Estimates, from a fitted model

# ML-estimated Debye temperature θ_D [K]; ML-estimated heat of formation [eV atom⁻¹]; ML-estimated bulk modulus [GPa]; ML-estimated Young's modulus [gigapascals]
InHo₃ (Cmcm), 190, -0.39, 52, 71
Mn₀.₉Nb₀.₁, 430, -0.09, 130, 195
AsDy₂ (Fd3̄m), 260, -1.18, 76, 108
NbAg₂Sn₀.₉Si₀.₁, 190, -0.04, 120, 92
Ni2.09Pb1.91, 210, -0.04, 100, 100
Te₀.₁₆V₀.₈₄, 380, -0.18, 140, 167
Nb₂CeGe₂C (P4/mmm), 350, -0.67, 140, 208
Sr₄Si₂Fe₃C₆, 390, -0.25, 100, 134
InLiSr₂Si₂, 310, -0.46, 46, 79
Ir₆Li, 400, -0.13, 290, 454
Rb₅SiSb₃, 130, -0.49, 15, 18.3
Fe₂Ca₃O₆, 470, -2.61, 140, 148
ordered Ba₀.₅Ca₂.₅WO₆, 420, -3.03, 120, 154
Ti₃Ge, 380, -0.48, 120, 165
Na₁.₈Al₀.₉₈Ga₀.₀₁₄Si₀.₂ (P4/nmm), 290, -0.04, 22, 27.1
Mn0.31Ni0.69, 430, -0.14, 150, 196